According to ML-r2SCAN, PdSb on 3C-SiC(110) has an interface energy of 2.0 J/m².

According to ML-HSE06, BaYPt3Se5 (Pm-3n) has an estimated band gap of 0.0 eV.

At the ML-r²SCAN+rVV10 level, K8H8Cl2O6 (No. 14) shows a formation energy of -1.5 eV/atom.

According to ML-r2SCAN, ZrNbRu2Si2 (No. 36) has a plasma frequency of 2.5 eV.